Estimated by a model fitted to DFT

Crystal	Symmetry	Case	Functional	Association energy (V_{O} (q = +2) + V_{Zr} (q = 0) -> (V_{O}-V_{Zr}) (q = +2), energy cost of separating the pair) [eV]
monoclinic zirconium(IV) oxide	P21/c, monoclinic	oxygen–zirconium divacancy (V_{O}–V_{Zr})	estimated HSE06	1.03